# Values estimated by a neural network for materials that may not exist

crystalline ZrSr on amorphous Al2O3 was studied in ML-DFT-r2SCAN (remark: a learned potential made the glass; this method failed a lab check), where its effective work function equals 3.2 eV.
Within ML-DFT-r2SCAN, PtNi on amorphous HfO2 (remark: a learned potential made the glass; this method failed a lab check) is found to have an effective work function of 4.8 eV.
Within ML-DFT-r2SCAN, crystalline IrAl deposited on HfO2 (remark: a learned potential made the glass; this method failed a lab check) is found to have an effective work function of 4.2 eV.
Within ML-DFT-r2SCAN, Be3Tl on amorphous ZrO2 (remark: a learned potential made the glass; this method failed a lab check) is found to have an effective work function of 3.6 eV.
Within ML-DFT-r2SCAN, crystalline MoTa on amorphous HfSiO4 (remark: a learned potential made the glass; this method failed a lab check) is found to have an effective work function of 4.2 eV.
Within ML-DFT-r2SCAN, crystalline Ti3NbC4 deposited on SiO2 (remark: a learned potential made the glass; this method failed a lab check) is found to have an effective work function of 4.3 eV.
Within ML-DFT-r2SCAN, crystalline Pd3WC4 deposited on HfO2, with 7 interfacial O atoms per nm² (remark: a learned potential made the glass; this method failed a lab check) is found to have an effective work function of 4.8 eV.
Nb3Co deposited on HfO2, with 4.5 interfacial O atoms per nm² was studied in ML-DFT-r2SCAN (remark: a learned potential made the glass; this method failed a lab check), where its effective work function equals 4.0 eV.
crystalline Ti3Mo deposited on HfO2 was studied in ML-DFT-r2SCAN (remark: a learned potential made the glass; this method failed a lab check), where its effective work function equals 3.6 eV.
Pt3Hf on amorphous HfSiO4 was studied in ML-DFT-r2SCAN (remark: a learned potential made the glass; this method failed a lab check), where its effective work function equals 4.8 eV.
Within ML-DFT-r2SCAN, largely disordered Al3Ir on amorphous Al2O3 (remark: a learned potential made the glass; this method failed a lab check) is found to have an effective work function of 3.6 eV.
W3Cr on amorphous Al2O3 was studied in ML-DFT-r2SCAN (remark: a learned potential made the glass; this method failed a lab check), where its effective work function equals 4.0 eV.
Within ML-DFT-r2SCAN, NiSr on amorphous Al2O3 with 7 O/nm² between them (remark: a learned potential made the glass; this method failed a lab check) is found to have an effective work function of 3.4 eV.
Within ML-DFT-r2SCAN, Pt3Tc on amorphous HfSiO4 (remark: a learned potential made the glass; this method failed a lab check) is found to have an effective work function of 5.2 eV.
Within ML-DFT-r2SCAN, Mo3Si deposited on HfSiO4 (remark: a learned potential made the glass; this method failed a lab check) is found to have an effective work function of 4.2 eV.
Within ML-DFT-r2SCAN, YPt deposited on SiO2 (remark: a learned potential made the glass; this method failed a lab check) is found to have an effective work function of 3.3 eV.